# Learned estimates of DFT results for materials that may not exist

[an ML model of the study of a defect (r2SCAN, against HSE06's band edges, with one trapped carrier's self-interaction removed)] Lu₄SiO₈ in P1̄, beryllium at an interstitial site (remark: further charges may be stable): defect's formation energy in mid-gap, under the growth that favours it = 0.3 eV
[ML-r2SCAN+rVV10 with HSE06 band edges] Ag₂TeS₃ in Pm, calcium substituting for silver, in the growth that favours it most (remark: further charges may be stable): formation energy with Fermi level in mid gap = 1.0 eV
[an ML model of the study of a defect (r2SCAN, against HSE06's band edges)] Ca4CN4 in P21/c, interstitial Mg (remark: further charges may be stable): defect's formation energy in mid-gap, under the growth that favours it = 1.9 eV
[an ML model of the study of a defect (r2SCAN, against HSE06's band edges, with one trapped carrier's self-interaction removed)] TaGaBa₂O₆ in Fm3̄m, potassium substituting for barium (remark: further charges may be stable): defect's formation energy in mid-gap, under the growth that favours it = -0.4 eV
[ML-r2SCAN with HSE06 band edges] YOF in R-3m, interstitial H, in the growth that favours it most (remark: further charges may be stable): formation energy with Fermi level in mid gap = 1.6 eV
[an ML model of the study of a defect (r2SCAN, against HSE06's band edges)] calcium gallate in Pnma, sodium substituting for calcium (remark: further charges may be stable): defect's formation energy in mid-gap, under the growth that favours it = -0.1 eV
[an ML model of the study of a defect (r2SCAN, against HSE06's band edges, with one trapped carrier's self-interaction removed)] Ba3PtZrSe2S4 in Cc, K on Ba's site (remark: further charges may be stable): defect's formation energy in mid-gap, under the growth that favours it = 0.0 eV
[ML-r2SCAN with HSE06 band edges] bismuth niobate in I4₁/a, bismuth interstitial, in the growth that favours it most (remark: further charges may be stable): formation energy with Fermi level in mid gap = 2.7 eV
[ML-r2SCAN with HSE06 band edges] C54 Al₂Ru, silicon substituting for aluminum, in the growth that favours it most (remark: further charges may be stable): formation energy with Fermi level in mid gap = 0.3 eV
[an ML model of the study of a defect (r2SCAN+rVV10, against HSE06's band edges)] strontium sulphide in P6₃/mmc, lithium substituting for strontium (remark: further charges may be stable): defect's formation energy in mid-gap, under the growth that favours it = 0.4 eV
[ML-r2SCAN with HSE06 band edges] Al2O3 in R-3c, C on Al's site, in the growth that favours it most (remark: further charges may be stable): formation energy with Fermi level in mid gap = 4.5 eV
[ML-r2SCAN with HSE06 band edges] Si3N4 in P31c, As on Si's site, in the growth that favours it most (remark: further charges may be stable): formation energy with Fermi level in mid gap = 4.0 eV
[ML-r2SCAN with HSE06 band edges] AuGeAs in C2, silicon substituting for arsenic, in the growth that favours it most (remark: further charges may be stable): formation energy with Fermi level in mid gap = 0.5 eV
[ML-r2SCAN with HSE06 band edges] Au₃Ag₃P₂S₈ in P1, gold-site vacancy, in the growth that favours it most (remark: further charges may be stable): formation energy with Fermi level in mid gap = -0.2 eV
[ML-r2SCAN with HSE06 band edges] gallium(III) oxide in C2/m, magnesium substituting for gallium, in the growth that favours it most (remark: further charges may be stable): formation energy with Fermi level in mid gap = 1.1 eV
[ML-r2SCAN with HSE06 band edges] Ir2S3 in Pbcn, Sb on S's site, in the growth that favours it most (remark: further charges may be stable): formation energy with Fermi level in mid gap = 1.9 eV
[ML-r2SCAN with HSE06 band edges] ScAuSn in F-43m, O on Sn's site, in the growth that favours it most (remark: further charges may be stable): formation energy with Fermi level in mid gap = 4.6 eV
[ML-r2SCAN with HSE06 band edges] tribarium silicate in I4/mcm, aluminum substituting for silicon, in the growth that favours it most (remark: further charges may be stable): formation energy with Fermi level in mid gap = -1.3 eV
[ML-r2SCAN with HSE06 band edges] C₁₀H₁₀ClNO₃ in P2₁, oxygen-site vacancy, in the growth that favours it most (remark: further charges may be stable): formation energy with Fermi level in mid gap = 0.5 eV
[ML-r2SCAN with HSE06 band edges] RuTaSb in F4̄3m, tin substituting for antimony, in the growth that favours it most (remark: further charges may be stable): formation energy with Fermi level in mid gap = 0.1 eV
[ML-r2SCAN+rVV10 with HSE06 band edges] CdTe2WF16 in Pc, F vacancy, in the growth that favours it most (remark: further charges may be stable): formation energy with Fermi level in mid gap = 0.3 eV
[ML-r2SCAN with HSE06 band edges] PtSnSe in Pca21, Sn on Se's site, in the growth that favours it most (remark: further charges may be stable): formation energy with Fermi level in mid gap = 1.4 eV
[ML-r2SCAN with HSE06 band edges] Cu₁₀Te₄S₁₃ in Cm, gallium substituting for copper, in the growth that favours it most (remark: further charges may be stable): formation energy with Fermi level in mid gap = 1.3 eV
[ML-r2SCAN with HSE06 band edges] AlGa₇N₈ in P3m1, gallium interstitial, in the growth that favours it most (remark: further charges may be stable): formation energy with Fermi level in mid gap = 5.9 eV